crystal, theory, remark, result
junction between HgZnS (Hg fraction 0.5) and Si0.5Ge0.375Sn0.125 on InP(001), ML-HSE06 + spin-orbit coupling, this method failed a lab check, ΔEv (Hg0.5Zn0.5S relative to Si0.5Ge0.375Sn0.125) -1.11 eV
junction between In0.125Al0.75Ga0.125N and AlGaN (Al fraction 0.5) on GaN(0001), ML-HSE06 + spin-orbit coupling, this method failed a lab check, ΔEv (In0.125Al0.75Ga0.125N relative to Al0.5Ga0.5N) -0.06 eV